Estimates for ideal, clean interfaces

formula  theory  remark  W<sub>sep</sub> [J m-2]
rhombohedral molybdenum disulfide (0001) deposited on indium phosphide (110)  surrogate r²SCAN+rVV10  -  0.26
YNi<sub>2</sub> (110) deposited on platinum (100)  surrogate r²SCAN+rVV10  -  5.01
hexagonal molybdenum ditelluride (0001) deposited on Na<sub>3</sub>OCl (110)  surrogate r²SCAN+rVV10  -  0.29
ScPt<sub>3</sub> (111) deposited on BaAg<sub>5</sub> (11-21)  surrogate r²SCAN+rVV10  -  2.4
palladium silicide (0001) deposited on cesium dichloroiodide (01-12)  surrogate r²SCAN+rVV10  this method failed a lab check: work of separation  0.54
niobium diselenide (0001) deposited on Ge<sub>4</sub>As<sub>2</sub>Te<sub>7</sub> (0001)  surrogate r²SCAN+rVV10  this method failed a lab check: work of separation  0.35
PtSn (10-10) deposited on thorium (100)  surrogate r²SCAN+rVV10  -  2.65
Mo<sub>2</sub>GaC (0001) deposited on tantalum diboride (0001)  surrogate r²SCAN+rVV10  -  6.53
InGaN<sub>2</sub> (100) [wurtzite (11-20)] deposited on zinc aluminate (100)  surrogate r²SCAN+rVV10  -  3
I4/mmm MoSi2(001) on P41212 Ti5Si4(001)  surrogate r²SCAN+rVV10  -  3.57
nickel ditelluride (0001) deposited on rubidium selenide (111)  surrogate r²SCAN+rVV10  this method failed a lab check: work of separation  0.24
copper gallium diselenide (110) deposited on HgCdTe<sub>2</sub> (100) [zincblende (110)]  surrogate r²SCAN+rVV10  -  0.27
yttrium fluoride (001) (β-YF3 structure) covered by lithium (110)  surrogate r²SCAN+rVV10  this method failed a lab check: a work of adhesion's change between two substrates  1.18
Cmc21 Ag2GeS3(100) on F-43m HoNiSb(110)  surrogate r²SCAN+rVV10  -  1.37
hafnium dihydride (112) deposited on RuGe (100)  surrogate r²SCAN+rVV10  this method failed a lab check: work of separation  3.42
Ti<sub>4</sub>O<sub>5</sub> (100) deposited on tetragonal yttrium disilicide (103)  surrogate r²SCAN+rVV10  -  1.9
Y-terminated yttrium diboride (0001) (aluminium diboride structure) covered by aluminum (001)  surrogate r²SCAN+rVV10  this method has passed no lab check, and failed one on pairs that react  2.67
Pnma CaTiO3(010) on P4/nmm WO3(001)  surrogate r²SCAN+rVV10  -  0.59
R-3m LiRhO2(0001) on R-3 Ba2BiSbO6(10-11)  surrogate r²SCAN+rVV10  -  1.5
vanadium (110) deposited on molybdenum disilicide (101)  surrogate r²SCAN+rVV10  -  4.62
TiIr<sub>3</sub> (111) deposited on dysprosium (10-10)  surrogate r²SCAN+rVV10  -  3.95
ceria (110) deposited on Sr<sub>3</sub>Ti<sub>2</sub>O<sub>7</sub> (001)  surrogate r²SCAN+rVV10  -  0.83
Gd<sub>2</sub>BiO<sub>2</sub> (001) deposited on Sr<sub>2</sub>ZnN<sub>2</sub> (110)  surrogate r²SCAN+rVV10  this method failed a lab check: work of separation  1.81
pentatitanium trisilicide (10-10) deposited on scandium dodecaboride (110)  surrogate r²SCAN+rVV10  -  5.2
triiron aluminide (110) deposited on PdCoO<sub>2</sub> (01-12)  surrogate r²SCAN+rVV10  -  3.54
hexagonal cadmium selenide (11-20) deposited on MgAl<sub>2</sub>Se<sub>4</sub> (0001)  surrogate r²SCAN+rVV10  -  0.21
nickel monoboride (110) deposited on niobium carbide (100)  surrogate r²SCAN+rVV10  -  2.43
zirconium monotelluride (10-10) deposited on Ti<sub>3</sub>InN (100)  surrogate r²SCAN+rVV10  -  1.36
I4/mmm Y2BiO2(001) on P-3m1 NiTe2(0001)  surrogate r²SCAN+rVV10  -  2.05
dimolybdenum nitride (100) deposited on YPd<sub>3</sub> (100)  surrogate r²SCAN+rVV10  -  3.82
hexagonal cobalt (0001) deposited on ZrPtGe (001)  surrogate r²SCAN+rVV10  -  3.5
Ti<sub>9</sub>Se<sub>2</sub> (100) deposited on YZn (110)  surrogate r²SCAN+rVV10  -  2.76